Li3Ga3SiTe4S4 in P2, (10-1) surface / ML-r2SCAN+rVV10 / γ_surf: 0.52 J/m²
Bi₃S₆Sb in Pm / ML-r2SCAN+rVV10 / estimated energy gap: 1.22 eV
BiF3 in R-3, Bi vacancy / ML-r2SCAN+rVV10 with HSE06 band edges (remark: further charges may be stable) / acceptor ionization energy (0/-): 1.55 eV
Na3GaP2 in P21/c, Ni on Na's site / ML-DD-RSH-CAM (remark: further charges may be stable) / (+/0) donor level above the valence band: 1.44 eV
amorphous Ba64La36 oxide / ML-r2SCAN with HSE06's shift (remark: a learned potential made the glass; this method failed a lab check) / estimated Eg (Tauc): 3.93 eV
CdMo₂O₆Sn in R3 / ML-r2SCAN+U / hole effective mass: 5.2 mₑ
LaRh2In in Pmma, In and Rh on each other's sites, charge: 0 / ML-r²SCAN / total energy change on exchanging the positions of two nearby atoms: 1.23 eV
Mo₃Si/CdS(10-10) / ML-r²SCAN / specific interface energy γi: 1.38 J/m²
AcMo₃O₁₆Pd₈ in I4/mmm / ML-r²SCAN / average linear thermal expansivity at T = 300 K: 5.1 ppm/°C
a-Be₀.₈B₀.₂O₁.₁/GaN / ML-r2SCAN with hybrid band edges (remark: a learned potential made the glass; this method failed a lab check) / conduction band lineup (Be₀.₈B₀.₂O₁.₁ measured from GaN): 3.51 eV
In₅Lu₆O₁₈Sc in Cm / ML-r²SCAN / hole effective mass: 3.9 mₑ
InNbRh₂ in P4/mmm, (001)-oriented surface / ML-r2SCAN+rVV10 / work function φ: 4.09 eV